Approximate values from a learned model for known or invented materials (not simulated directly).

cubic Sc2Pt5Zn in No. 229 was studied in ML-r2SCAN meta-GGA, where its formation energy from the elements equals -1.10 eV atom⁻¹.
Within ML-r2SCAN meta-GGA, monoclinic Y5U2O12 in No. 12 is found to have a formation energy from the elements of -3.84 eV atom⁻¹.
tetragonal Sc4NbMo4Rh2Au in No. 123 was studied in ML-r2SCAN meta-GGA, where its formation energy from the elements equals -0.42 eV atom⁻¹.
Rb8NaAgBr10 in P-1 was studied in ML-r2SCAN+rVV10, where its formation energy from the elements equals -1.80 eV atom⁻¹.